ML estimates for real and hypothetical materials

Calculations on Co₀.₆W₀.₂₅P₀.₀₉Ni₀.₀₆ metallic glass with ML-DFT (r2SCAN) (remark: a learned potential made the glass) yield a material density of 12.2 g cm⁻³.
Calculations on Cu1 Hg4 S4 Te1 (Fmmm, No. 69) with ML-r2SCAN+rVV10 (remark: without LO-TO splitting) yield a maximum zone-center phonon frequency (no LO-TO splitting) of 307 cm-1.
With an ML model of a dielectric-dependent hybrid with spin–orbit coupling, we obtain for β-Al1.25Ga0.75O3/β-ScIn0.5Ga0.5O3 on β-Ga2O3(−201) (remark: this method failed a lab check) a conduction band discontinuity ΔE_c (positive if higher in β-ScIn₀.₅Ga₀.₅O₃) of -0.5 eV.
With ML-DFT (r2SCAN), we obtain for the copper–tin anti-site defect pair in Cu2 O5 Sn2 (P4/mmm, No. 123) (charge: 0) a ΔE for site exchange of a nearby atom pair of 1.2 eV.
With ML-hybrid DFT (HSE06), we obtain for a-S₀.₃₅Sb₀.₂₇As₀.₂₃Si₀.₀₉Te₀.₀₆ (remark: a learned potential made the glass) a predicted E_g (without band tails) of 1.9 eV.
Calculations on single-layer GeSe on a ZrC (100) electrode with ML-r2SCAN+rVV10 yield a work per unit area to rigidly separate the interface of 1.0 J/m².
With ML-hybrid DFT (HSE06), we obtain for Na2 O8 Sr5 (I4/mmm, No. 139) a high-frequency dielectric constant of 3.0.
Calculations on Sr3ZrO5 (C2/m) with ML-DFT (r2SCAN) yield an effective mass of a hole (m*_h) of 3.2 m_0.
Calculations on the (1 0 0) face of Mg1 Sb4 Zn1 (P2₁/c, No. 14) with ML-r2SCAN+rVV10 yield an ionisation energy of 4.5 eV.
Calculations on Te3Zn4Al2 (P-3) with ML-DFT (r2SCAN) yield a shear modulus of 17 GPa.
With ML-r2SCAN+rVV10, we obtain for Bi1 Ca2 (I4/mmm, No. 139) (remark: without LO-TO splitting) a maximum zone-center phonon frequency (no LO-TO splitting) of 223 cm-1.
With ML-DFT (r2SCAN), we obtain for Cu1 In4 Li1 (I422, No. 97) a plasma frequency ω_p of 7.1 eV.
Calculations on a neutral missing germanium atom (VGe) in Ge1 Sb3 Ti5 (P6₃/mcm, No. 193) (in the germanium-rich limit) with ML-DFT (r2SCAN) yield an energy of formation of 1.4 eV.
Calculations on I4/mmm Nd2O2Te(103) on Fm-3m RbBr(100), fit 2 with ML-r2SCAN+rVV10 (remark: this method failed a lab check) yield an ideal work of separation (W_sep) of 0.4 J/m².
With ML-hybrid DFT (HSE06), we obtain for KAu(SeO4)2 (P-1) a high-frequency dielectric constant of 3.1.
With ML-hybrid DFT (HSE06), we obtain for O vacancy in Sr3ZrTi2O9 (C2/m) (remark: further charges may be stable) a transition level ε(+1/0) measured from the VBM of 3.7 eV.